A fitted model's guesses for real and hypothetical materials.

[ML-r2SCAN+D4] GaSiSe in #160: formation energy = -0.44 eV per atom
[ML-r2SCAN] potassium titanium niobium oxide KTiNbO5 in #62: formation energy = -2.97 eV per atom
[ML-r2SCAN] CaGa on amorphous Al2O3 with 4.5 O/nm² between them (remark: a learned potential made the glass): unrelaxed work of separation = 2.54 J/m²
[ML-r2SCAN] amorphous aluminum scandium silicon hafnium oxide (Al0.35Sc0.27Si0.21Hf0.17O1.69) (remark: a learned potential made the glass): static dielectric constant = 11.4
[ML-r2SCAN+rVV10] Y(0001) on VC(001) (rock salt structure) (remark: this method failed a lab check): work of separation = 3.04 J/m²
[ML-r2SCAN+rVV10] C2H12N6O8S2Mg in #122: hole mass = 14.3 m_e
[ML-r2SCAN+rVV10] Hg-Y compound HgY2 in #98: predicted band gap = 0.00 eV
[ML-r2SCAN] BaMg2PtAu in Fmmm: shear modulus = 19.0 GPa